Estimated by a model fitted to DFT

With estimated HSE06, we obtain for the Nb(W)–Be(W) pair in 2H-WSe₂ a binding energy (positive if they attract) (Be_W(-1) + Nb_W(-1) → Be_W–Nb_W(-2)) of -0.23 eV.
Calculations on the C(Si)–Ag(Si) pair in diamond cubic Si (#227) with ML-predicted HSE06 yield a binding energy (positive if they attract) (Fermi level at the conduction band's bottom) of 0.89 eV.